formula & theory & remark & result \\
\hline
In0.1875Al0.8125As0.8125Sb0.1875/MgSe on ZnSe(001) & ML-HSE06 + spin-orbit coupling & this method failed a lab check & ΔE$_c$ (MgSe relative to In$_{0.1875}$Al$_{0.8125}$As$_{0.8125}$Sb$_{0.1875}$) 0.08 eV \\
InAsP (P fraction 0.5)/In$_{0.6875}$Al$_{0.3125}$As$_{0.25}$P$_{0.75}$ heterostructure, coherently strained to (001)-oriented GaSb & ML-HSE06 + spin-orbit coupling & this method failed a lab check & ΔE$_c$ (In$_{0.6875}$Al$_{0.3125}$As$_{0.25}$P$_{0.75}$ relative to InAs$_{0.5}$P$_{0.5}$) 0.48 eV \\
In0.9375Ga0.0625As0.9375Sb0.0625/GaAs0.1875Sb0.8125 on InP(001) & ML-HSE06 + spin-orbit coupling & this method failed a lab check & ΔE$_c$ (GaAs$_{0.1875}$Sb$_{0.8125}$ relative to In$_{0.9375}$Ga$_{0.0625}$As$_{0.9375}$Sb$_{0.0625}$) 0.87 eV \\
GaSb/In$_{0.25}$Ga$_{0.75}$As$_{0.75}$Sb$_{0.25}$ heterostructure, coherently strained to (001)-oriented In$_{0.25}$Ga$_{0.75}$As & ML-HSE06 + spin-orbit coupling & this method failed a lab check & ΔE$_c$ (In$_{0.25}$Ga$_{0.75}$As$_{0.75}$Sb$_{0.25}$ relative to GaSb) -0.53 eV \\
InAsP (P fraction 0.9375)/In$_{0.5}$Al$_{0.5}$As$_{0.5}$P$_{0.5}$ heterostructure, coherently strained to (001)-oriented In$_{0.375}$Ga$_{0.625}$As & ML-HSE06 + spin-orbit coupling & this method failed a lab check & ΔE$_c$ (In$_{0.5}$Al$_{0.5}$As$_{0.5}$P$_{0.5}$ relative to InAs$_{0.0625}$P$_{0.9375}$) 0.50 eV \\
InAs/GaAsSb (Sb fraction 0.8125) heterostructure, coherently strained to (001)-oriented InP & ML-HSE06 + spin-orbit coupling & this method failed a lab check & ΔE$_c$ (GaAs$_{0.1875}$Sb$_{0.8125}$ relative to InAs) 0.86 eV \\
ZnMgSe (Zn fraction 0.8125)/Hg$_{0.0625}$Cd$_{0.9375}$Se$_{0.875}$Te$_{0.125}$ heterostructure, coherently strained to (001)-oriented InP & ML-HSE06 + spin-orbit coupling & this method failed a lab check & ΔE$_c$ (Hg$_{0.0625}$Cd$_{0.9375}$Se$_{0.875}$Te$_{0.125}$ relative to Zn$_{0.8125}$Mg$_{0.1875}$Se) -0.81 eV \\
GaP/InGaP (In fraction 0.125) heterostructure, coherently strained to (001)-oriented GaP & ML-HSE06 + spin-orbit coupling & this method failed a lab check & ΔE$_c$ (In$_{0.125}$Ga$_{0.875}$P relative to GaP) -0.03 eV \\
Al$_{0.625}$Ga$_{0.375}$As$_{0.875}$Sb$_{0.125}$/AlP heterostructure, coherently strained to (001)-oriented GaSb & ML-HSE06 + spin-orbit coupling & this method failed a lab check & ΔE$_c$ (AlP relative to Al$_{0.625}$Ga$_{0.375}$As$_{0.875}$Sb$_{0.125}$) -0.34 eV \\
In0.5Ga0.5P/Al0.1875Ga0.8125As on GaAs(110) & ML-HSE06 + spin-orbit coupling & this method failed a lab check & ΔE$_c$ (Al$_{0.1875}$Ga$_{0.8125}$As relative to In$_{0.5}$Ga$_{0.5}$P) -0.04 eV \\
In$_{0.3125}$Ga$_{0.6875}$As$_{0.1875}$Sb$_{0.8125}$/InGaAs (In fraction 0.25) heterostructure, coherently strained to (001)-oriented GaSb & ML-HSE06 + spin-orbit coupling & this method failed a lab check & ΔE$_c$ (In$_{0.25}$Ga$_{0.75}$As relative to In$_{0.3125}$Ga$_{0.6875}$As$_{0.1875}$Sb$_{0.8125}$) -0.50 eV \\
HgZnTe (Hg fraction 0.5)/HgMgTe (Hg fraction 0.25) heterostructure, coherently strained to (001)-oriented CdTe & ML-HSE06 + spin-orbit coupling & this method failed a lab check & ΔE$_c$ (Hg$_{0.25}$Mg$_{0.75}$Te relative to Hg$_{0.5}$Zn$_{0.5}$Te) 0.68 eV \\
ZnCdTe (Zn fraction 0.3125)/HgMgTe (Hg fraction 0.625) heterostructure, coherently strained to (001)-oriented Zn$_{0.375}$Cd$_{0.625}$Te & ML-HSE06 + spin-orbit coupling & this method failed a lab check & ΔE$_c$ (Hg$_{0.625}$Mg$_{0.375}$Te relative to Zn$_{0.3125}$Cd$_{0.6875}$Te) -0.55 eV \\
ZnMgSe (Zn fraction 0.9375)/InAlP (In fraction 0.1875) heterostructure, coherently strained to (001)-oriented GaAs & ML-HSE06 + spin-orbit coupling & this method failed a lab check & ΔE$_c$ (In$_{0.1875}$Al$_{0.8125}$P relative to Zn$_{0.9375}$Mg$_{0.0625}$Se) -0.14 eV \\
InGaAs (In fraction 0.5)/In$_{0.5625}$Ga$_{0.4375}$As$_{0.3125}$P$_{0.6875}$ heterostructure, coherently strained to (001)-oriented InP & ML-HSE06 + spin-orbit coupling & this method failed a lab check & ΔE$_c$ (In$_{0.5625}$Ga$_{0.4375}$As$_{0.3125}$P$_{0.6875}$ relative to In$_{0.5}$Ga$_{0.5}$As) 0.29 eV \\
In$_{0.25}$Al$_{0.1875}$Ga$_{0.5625}$N/InAlN (In fraction 0.125) heterostructure, coherently strained to (0001)-oriented ZnO & ML-HSE06 + spin-orbit coupling & this method failed a lab check & ΔE$_c$ (In$_{0.125}$Al$_{0.875}$N relative to In$_{0.25}$Al$_{0.1875}$Ga$_{0.5625}$N) 1.07 eV \\
GaAs0.0625Sb0.9375/In0.6875Al0.3125P on Al0.875Ga0.125Sb(001) & ML-HSE06 + spin-orbit coupling & this method failed a lab check & ΔE$_c$ (In$_{0.6875}$Al$_{0.3125}$P relative to GaAs$_{0.0625}$Sb$_{0.9375}$) -0.02 eV \\
InP/Al0.625Ga0.375As0.5Sb0.5 on InP(001) & ML-HSE06 + spin-orbit coupling & this method failed a lab check & ΔE$_c$ (Al$_{0.625}$Ga$_{0.375}$As$_{0.5}$Sb$_{0.5}$ relative to InP) 0.74 eV \\
InPSb (Sb fraction 0.3125)/InAs heterostructure, coherently strained to (001)-oriented GaAs & ML-HSE06 + spin-orbit coupling & this method failed a lab check & ΔE$_c$ (InAs relative to InP$_{0.6875}$Sb$_{0.3125}$) -0.37 eV \\
AlAs0.1875Sb0.8125/GaSb on InP(001) & ML-HSE06 + spin-orbit coupling & this method failed a lab check & ΔE$_c$ (GaSb relative to AlAs$_{0.1875}$Sb$_{0.8125}$) 0.05 eV \\
InAs/GaAs0.5Sb0.5 on AlAs0.125Sb0.875(001) & ML-HSE06 + spin-orbit coupling & this method failed a lab check & ΔE$_c$ (GaAs$_{0.5}$Sb$_{0.5}$ relative to InAs) 0.44 eV \\
In$_{0.4375}$Ga$_{0.5625}$As$_{0.3125}$Sb$_{0.6875}$/Al$_{0.625}$Ga$_{0.375}$As$_{0.125}$Sb$_{0.875}$ heterostructure, coherently strained to (001)-oriented InAs & ML-HSE06 + spin-orbit coupling & this method failed a lab check & ΔE$_c$ (Al$_{0.625}$Ga$_{0.375}$As$_{0.125}$Sb$_{0.875}$ relative to In$_{0.4375}$Ga$_{0.5625}$As$_{0.3125}$Sb$_{0.6875}$) 0.83 eV \\
GaAsSb (Sb fraction 0.75)/InAlAs (In fraction 0.25) heterostructure, coherently strained to (110)-oriented In$_{0.5625}$Ga$_{0.4375}$As & ML-HSE06 + spin-orbit coupling & this method failed a lab check & ΔE$_c$ (In$_{0.25}$Al$_{0.75}$As relative to GaAs$_{0.25}$Sb$_{0.75}$) 0.08 eV \\
InAlAs (In fraction 0.4375)/InGaAs (In fraction 0.3125) heterostructure, coherently strained to (001)-oriented GaAs$_{0.75}$Sb$_{0.25}$ & ML-HSE06 + spin-orbit coupling & this method failed a lab check & ΔE$_c$ (In$_{0.3125}$Ga$_{0.6875}$As relative to In$_{0.4375}$Al$_{0.5625}$As) -0.54 eV \\
Al$_{0.875}$Ga$_{0.125}$P$_{0.5625}$Sb$_{0.4375}$/Al$_{0.0625}$Ga$_{0.9375}$As$_{0.5625}$P$_{0.4375}$ heterostructure, coherently strained to (110)-oriented Cd$_{0.625}$Mg$_{0.375}$S & ML-HSE06 + spin-orbit coupling & this method failed a lab check & ΔE$_c$ (Al$_{0.0625}$Ga$_{0.9375}$As$_{0.5625}$P$_{0.4375}$ relative to Al$_{0.875}$Ga$_{0.125}$P$_{0.5625}$Sb$_{0.4375}$) -0.20 eV \\
In0.125Al0.625Ga0.25N/In0.25Al0.75N on ZnO(10−10) & ML-HSE06 + spin-orbit coupling & this method failed a lab check & ΔE$_c$ (In$_{0.25}$Al$_{0.75}$N relative to In$_{0.125}$Al$_{0.625}$Ga$_{0.25}$N) -0.20 eV \\
In$_{0.4375}$Ga$_{0.5625}$As$_{0.5}$P$_{0.5}$/GaAs heterostructure, coherently strained to (001)-oriented GaAs & ML-HSE06 + spin-orbit coupling & this method failed a lab check & ΔE$_c$ (GaAs relative to In$_{0.4375}$Ga$_{0.5625}$As$_{0.5}$P$_{0.5}$) 0.07 eV \\
GaAsSb (Sb fraction 0.9375)/CdMgSe (Cd fraction 0.8125) heterostructure, coherently strained to (001)-oriented InP & ML-HSE06 + spin-orbit coupling & this method failed a lab check & ΔE$_c$ (Cd$_{0.8125}$Mg$_{0.1875}$Se relative to GaAs$_{0.0625}$Sb$_{0.9375}$) -0.68 eV \\
MgS0.8125Se0.1875/Al0.375Ga0.625As0.8125P0.1875 on GaAs(001) & ML-HSE06 + spin-orbit coupling & this method failed a lab check & ΔE$_c$ (Al$_{0.375}$Ga$_{0.625}$As$_{0.8125}$P$_{0.1875}$ relative to MgS$_{0.8125}$Se$_{0.1875}$) -0.04 eV \\
GaAsSb (Sb fraction 0.25)/Zn$_{0.4375}$Cd$_{0.1875}$Mg$_{0.375}$Se$_{0.5625}$Te$_{0.4375}$ heterostructure, coherently strained to (001)-oriented GaAs & ML-HSE06 + spin-orbit coupling & this method failed a lab check & ΔE$_c$ (Zn$_{0.4375}$Cd$_{0.1875}$Mg$_{0.375}$Se$_{0.5625}$Te$_{0.4375}$ relative to GaAs$_{0.75}$Sb$_{0.25}$) 0.24 eV \\
GaAsSb (Sb fraction 0.5625)/In$_{0.625}$Al$_{0.375}$As$_{0.5625}$Sb$_{0.4375}$ heterostructure, coherently strained to (001)-oriented In$_{0.75}$Al$_{0.25}$As & ML-HSE06 + spin-orbit coupling & this method failed a lab check & ΔE$_c$ (In$_{0.625}$Al$_{0.375}$As$_{0.5625}$Sb$_{0.4375}$ relative to GaAs$_{0.4375}$Sb$_{0.5625}$) 0.11 eV \\
AlAs0.75Sb0.25/AlAs0.6875P0.3125 on InP(110) & ML-HSE06 + spin-orbit coupling & this method failed a lab check & ΔE$_c$ (AlAs$_{0.6875}$P$_{0.3125}$ relative to AlAs$_{0.75}$Sb$_{0.25}$) -0.27 eV \\